Estimates, from a fitted model

# ML-estimated static relative permittivity; ML-estimated fundamental gap [eV]
Zn0.08Co0.92TeMoO6 (P21212) is 13.2, 2.80
Pr2MnFeO6 is 21.7, 1.05
AuSBr7 (Pc) is 6.4, 2.31
Ho0.15Y0.85VO4 is 10.7, 3.71
ScClO (C2/m) is 9.5, 5.65
Ni4SrTa4O15 is 25.3, 3.29
Sr2NdNbO6 is 30.7, 3.88
ZnAlSiO4(OH) is 7.5, 6.51